Estimates for ideal, clean interfaces

{"compound": "hexagonal NiSb (0001) with a cubic Mo3Si (111) overlayer", "method": "ML-estimated r2SCAN+rVV10", "work of separation [J/m²]": 4.78}
{"compound": "P63/mmc Er(10-11) on P6/mmm MgB2(10-10)", "method": "ML-estimated r2SCAN+rVV10", "work of separation [J/m²]": 4.44}
{"compound": "rhombohedral ScCl3 (0001) with a monoclinic MoO2 (100) overlayer", "method": "ML-estimated r2SCAN+rVV10", "remark": "this method failed a lab check: work of separation", "work of separation [J/m²]": 0.36}
{"compound": "β-NaN3 (01-12) with a B2 TbMg (111) overlayer", "method": "ML-estimated r2SCAN+rVV10", "remark": "this method failed a lab check: work of separation", "work of separation [J/m²]": 1.2}